Properties predicted by machine learning (not first-principles results):

1. Si0.25Ge0.65625Sn0.09375/GaP1−xSbx (x = 0.25) heterostructure, coherently strained to (001)-oriented GaAs: ML-HSE06 with spin–orbit coupling (remark: this method failed a lab check) CBO (GaP0.75Sb0.25 − Si0.25Ge0.65625Sn0.09375) 0.2 eV
2. a-Si0.55Y0.4Al0.05O0.815N0.64: ML-r²SCAN+rVV10 (remark: a learned potential made the glass) formation energy E_f -2.5 eV per atom
3. Ca2BaSi3O9 in No. 2, H at an interstitial site, growth conditions most conducive to defect formation: ML-r²SCAN with HSE06 band edges (remark: further charges may be stable) formation energy (EF = Eg/2) 1.2 eV
4. Co6N11 (001) in No. 10: ML-r2SCAN surface formation energy 0.9 J/m2
5. TaW4 in I4/m, (310) surface: ML-r2SCAN electron work function 4.7 eV
6. Fe13LaSrO22 in No. 12: ML-r²SCAN+U (remark: without LO-TO splitting) top zone-centre optical mode 727 cm⁻¹
7. Sc3Si3Bi4 in No. 220, Si/Bi site exchange, charge: 0: ML-r²SCAN+rVV10 E_f (close antisite pair) 0.7 eV
8. orthorhombic InGaN2(010) [wurtzite (10-10)] on a cubic Cu3TaSe4(110) substrate: ML-r²SCAN+rVV10 with HSE06 band edges VBO (InGaN2 − Cu3TaSe4) -0.4 eV
9. Ga16SiSb15 in No. 217: ML-r²SCAN, quasi-harmonic to first order direction-averaged linear expansion coefficient αL(300 K) computed with the r2SCAN functional 7 ppm/K
10. AgBaSeF in No. 129, substitutional K on the Ba site: ML-DD-RSH-CAM (remark: further charges may be stable) (1-/0) acceptor level above the valence band 0.1 eV
11. Sc0.6Ga0.4O0.91N0.39 deposited on GaN: ML-r²SCAN with hybrid band edges (remark: a learned potential made the glass; this method failed a lab check) CBO (Sc0.6Ga0.4O0.91N0.39 − GaN) 1.0 eV
12. aluminium in No. 194, isolated V solute atom: ML-r2SCAN solution energy E_sol (elemental solute reference) -0.6 eV
13. MnBiS2O3 in P1, O migration by the vacancy mechanism, charge: -2, path: the easiest: ML-HSE06 on a learned potential's paths migration energy barrier 0.6 eV
14. Rb2CBr4Cl2 in No. 36: ML-HSE06 ion-clamped dielectric constant 2.9
15. Im-3m Mo(100) on P63/mmc MoTe2(0001), fit 2: ML-r²SCAN+rVV10 with HSE06 band edges (remark: this method failed a lab check) barrier height ΦBn 0.4 eV
16. Ta4RuZn in Pm-3m: ML-r2SCAN estimated bandgap energy 0.0 eV
17. Sn3GaNbTi5Na2C4 in No. 15: ML-r2SCAN plasma frequency 3.5 eV
18. In2SrSe4 in No. 119: ML-r2SCAN ion-clamped dielectric constant 6.2
19. Fe55Al27Si5B13 metallic glass: ML-r2SCAN (remark: a learned potential made the glass; the modulus is about 15% above a fully relaxed glass's) modulus of elasticity in tension 153 GPa
20. Ir2KSb2 (001) in No. 139: ML-r2SCAN electron work function 1.7 eV
21. Cd2Na13 in No. 2: ML-r2SCAN direction-averaged coefficient of linear thermal expansion (CLTE) at 300 K 36 ppm/K
22. VCr2Mn2CuS8 in No. 44, interstitial Cr diffusion, path: the easiest: ML-r²SCAN on a learned potential's paths migration energy barrier 0.9 eV
23. ScBa2SbO6 in No. 12: ML-r2SCAN ion-clamped dielectric constant 4.2
24. tetragonal Nb3Si2(110)/orthorhombic Ag2GeS3(100): ML-r²SCAN+rVV10 (remark: this method failed a lab check) interfacial work of separation 2.9 J/m2